Learned estimates of DFT results for known or invented materials.

* Pd8Al2Hf in C2/m: ML-r2SCAN estimated band gap 0.00 eV